Machine-learning estimates, not calculations

orthorhombic Ir2Si(100) on orthorhombic barium zinc fluoride (110) was studied in ML-predicted r2SCAN+rVV10 (remark: this method failed a lab check: work of separation), where its work of separation per unit area equals 0.7 J m-2.
Within ML-predicted r2SCAN+rVV10, tetragonal Pd4Se(110) on titanium disilicide (111) [Fddd] is found to have a work of separation per unit area of 3.8 J m-2.
pyrite-type palladium diantimonide (110) on cubic cobalt disilicide (110) was studied in ML-predicted r2SCAN+rVV10, where its work of separation per unit area equals 2.5 J m-2.
Within ML-predicted r2SCAN+rVV10, tetragonal NbPd3(001) on cubic LuNiSb(100) (remark: this method failed a lab check: work of separation) is found to have a work of separation per unit area of 3.2 J m-2.
Within ML-predicted r2SCAN+rVV10, Pnma IrSi(010) on I-4 Zr3Te(101) is found to have a work of separation per unit area of 3.6 J m-2.
Fm-3m TiN(100) on Pnma SrCaSi(100) was studied in ML-predicted r2SCAN+rVV10 (remark: this method failed a lab check: work of separation), where its work of separation per unit area equals 0.7 J m-2.
hexagonal YCu5(0001) on hexagonal KSnAs(10-10) was studied in ML-predicted r2SCAN+rVV10 (remark: this method failed a lab check: work of separation), where its work of separation per unit area equals 1.3 J m-2.
Within ML-predicted r2SCAN+rVV10, orthorhombic scandium monogermanide (010) on orthorhombic Ag2BaSnS4(100) (remark: this method failed a lab check: work of separation) is found to have a work of separation per unit area of 1.3 J m-2.
Within ML-predicted r2SCAN+rVV10, Fm-3m Th(100) on Cmc21 Si2N2O(010) (remark: this method failed a lab check: work of separation) is found to have a work of separation per unit area of 2.5 J m-2.
monoclinic hafnium triselenide (10-1) on rhombohedral cesium dichloroiodide (10-11) was studied in ML-predicted r2SCAN+rVV10, where its work of separation per unit area equals 0.3 J m-2.
P63/mmc C(0001) on P-3m1 La2O2S(01-11) was studied in ML-predicted r2SCAN+rVV10 (remark: this method failed a lab check: work of separation), where its work of separation per unit area equals 0.3 J m-2.
Within ML-predicted r2SCAN+rVV10, cuprite cuprous oxide (110) on cubic magnesium stannide (111) is found to have a work of separation per unit area of 1.9 J m-2.